Estimated by a model fitted to DFT

According to ML-predicted r²SCAN+rVV10, tetragonal YSi2(001) on a cubic ErSb(100) substrate has an interface separation energy of 1.1 J m⁻². According to ML-predicted r²SCAN+rVV10, hexagonal SrPd5(0001) on a monoclinic InTaO4(010) substrate (remark: this method failed a lab check: work of separation) has an interface separation energy of 1.6 J m⁻². According to ML-predicted r²SCAN+rVV10, hexagonal Sc5Si3(10-10) on an orthorhombic Sb2S3(100) substrate (remark: this method failed a lab check: work of separation) has an interface separation energy of 2.7 J m⁻². At the ML-predicted r²SCAN+rVV10 level, hexagonal Pt2Ge(10-10) on a cubic CsPbF3(100) substrate (remark: this method failed a lab check: work of separation) shows an interface separation energy of 0.7 J m⁻². At the ML-predicted r²SCAN+rVV10 level, orthorhombic CaTiO3(001) on an orthorhombic LaGaO3(001) substrate shows an interface separation energy of 2.8 J m⁻². At the ML-predicted r²SCAN+rVV10 level, cubic Ca(110) on a body-centered tetragonal In(110) substrate shows an interface separation energy of 1.8 J m⁻². At the ML-predicted r²SCAN+rVV10 level, Fm-3m NaBr(100) on P-3m1 La2O2S(0001) shows an interface separation energy of 0.3 J m⁻². At the ML-predicted r²SCAN+rVV10 level, Fm-3m CoSi2(111) on Pm-3m YAg(111) shows an interface separation energy of 2.8 J m⁻². According to ML-predicted r²SCAN+rVV10, hexagonal Co(10-10) on an orthorhombic PdSe2(001) substrate (remark: this method failed a lab check: work of separation) has an interface separation energy of 1.7 J m⁻². According to ML-predicted r²SCAN+rVV10, bcc Mo(111) on a rhombohedral RbLaO2(10-14) substrate (remark: this method failed a lab check: work of separation) has an interface separation energy of 1.3 J m⁻². At the ML-predicted r²SCAN+rVV10 level, hexagonal TaSi2(10-11) on an AlB2-type ThNi2(10-11) substrate shows an interface separation energy of 3.5 J m⁻². At the ML-predicted r²SCAN+rVV10 level, zinc-blende BeTe(110) on a cubic TiNiSn(110) substrate shows an interface separation energy of 2.1 J m⁻². According to ML-predicted r²SCAN+rVV10, chalcopyrite CaGeN2(001) on a monoclinic Bi2O3(10-1) substrate has an interface separation energy of 1.1 J m⁻². At the ML-predicted r²SCAN+rVV10 level, cubic ZrN(100) on a hexagonal LaBr3(11-20) substrate (remark: this method failed a lab check: work of separation) shows an interface separation energy of 0.8 J m⁻². At the ML-predicted r²SCAN+rVV10 level, tetragonal CdSiAs2(110) on an orthorhombic BaCu2Se2(100) substrate shows an interface separation energy of 1.1 J m⁻². At the ML-predicted r²SCAN+rVV10 level, rock-salt TbTe(100) on a rhombohedral Ca2AsI(10-14) substrate (remark: this method failed a lab check: work of separation) shows an interface separation energy of 0.8 J m⁻². According to ML-predicted r²SCAN+rVV10, orthorhombic ZrGe2(010) on a tetragonal MnO2(100) substrate (remark: this method failed a lab check: work of separation) has an interface separation energy of 3 J m⁻². According to ML-predicted r²SCAN+rVV10, a V(110) coating on Li2O(111) (antifluorite type) (remark: this method failed a lab check: a work of adhesion's change between two substrates) has a work of interfacial separation per unit area of 0.8 J m⁻². At the ML-predicted r²SCAN+rVV10 level, Fd-3m YRh2(111) on C2/c Al2Ge2O7(110) (remark: this method failed a lab check: work of separation) shows an interface separation energy of 3 J m⁻². At the ML-predicted r²SCAN+rVV10 level, tetragonal Sn(100) on a cubic ScAs(100) substrate shows an interface separation energy of 0.9 J m⁻². At the ML-predicted r²SCAN+rVV10 level, hexagonal ZrNi3(10-11) on a wurtz-kesterite Ag2ZnSiS4(010) substrate (remark: this method failed a lab check: work of separation) shows an interface separation energy of 2.2 J m⁻². At the ML-predicted r²SCAN+rVV10 level, hexagonal BN(0001) on a cubic PbTe(100) substrate shows an interface separation energy of 0.3 J m⁻². According to ML-predicted r²SCAN+rVV10, cubic ScB12(111) on a C15 NdMg2(111) substrate has an interface separation energy of 3.9 J m⁻². According to ML-predicted r²SCAN+rVV10, an Al(001) coating on Sc2O3(110) (bixbyite type) (remark: this method failed a lab check: a work of adhesion's change between two substrates) has a work of interfacial separation per unit area of 1.1 J m⁻². According to ML-predicted r²SCAN+rVV10, rhombohedral HgIn(10-14) on a cubic Ba3SnO(100) substrate has an interface separation energy of 1.5 J m⁻². According to ML-predicted r²SCAN+rVV10, tetragonal MoO2(001) on a rhombohedral SrZrN2(10-14) substrate (remark: this method failed a lab check: work of separation) has an interface separation energy of 1.8 J m⁻². According to ML-predicted r²SCAN+rVV10, tetragonal Y2BiO2(103) on a monoclinic ZrTe3(001) substrate has an interface separation energy of 0.8 J m⁻². At the ML-predicted r²SCAN+rVV10 level, scheelite-type HfGeO4(001) on a cubic InSb(100) substrate shows an interface separation energy of 0.4 J m⁻². According to ML-predicted r²SCAN+rVV10, hexagonal PtSb(10-10) on a tetragonal Nb5Se4(110) substrate has an interface separation energy of 0.9 J m⁻². At the ML-predicted r²SCAN+rVV10 level, P-6m2 MoC(11-20) on Pmn21 Ag3PS4(010) (remark: this method failed a lab check: work of separation) shows an interface separation energy of 1.9 J m⁻². According to ML-predicted r²SCAN+rVV10, TiAl(101) on Ti-ended Ti3AlC2(0001) (312 MAX structure) (remark: this method has passed no lab check, and failed one on pairs that react) has a work of interfacial separation per unit area of 3.9 J m⁻². According to ML-predicted r²SCAN+rVV10, Ccce AuSn4(110) on Fm-3m K2SiF6(111) (remark: this method failed a lab check: work of separation) has an interface separation energy of 0.2 J m⁻².